Estimates, from a fitted model

In what follows, the ML-estimated volume per atom of Ag4SrSn3Se9 is taken as 24.3 Å³.